# Neural-network predictions for materials that may not exist (not simulated directly)

When Rb12I3BrF8 in P63 is calculated with ML-r²SCAN+rVV10, averaged at 300 K, the mean hole effective mass m_h* is 7.6 mₑ.
We ran ML-r²SCAN with HSE06 band edges on N on the O site (N_O) in Li3Zn2SbO6 in C2/m (remark: further charges may be stable) and found that its ε(0/-) − E_v is 1.99 eV.
When an Er5Ga3/O-terminated diamond(001) stack is calculated with ML-r²SCAN, the specific interface energy γ_i is -6.18 J/m2.
When PbNiPuO6 in P-31c is calculated with ML-r²SCAN+U, the incompressibility is 122 GPa.
When 1L-MoTe2 contacted by NbSe2 is calculated with ML-r²SCAN+rVV10 with HSE06 band edges (remark: this method failed a lab check), the n-type barrier height is 1.37 eV.
When YScO3(100) (Pnma) with a NbP(001) (I41md) overlayer is calculated with ML-r²SCAN+rVV10 with HSE06 band edges (remark: this method failed a lab check), the n-type barrier height is 2.07 eV.
When BaAg5Al2 in Immm is calculated with ML-r²SCAN, the estimated bandgap is 0.00 eV.
When ScNi2 on diamond(111) is calculated with ML-r²SCAN, the specific interface energy γ_i is 2.95 J/m2.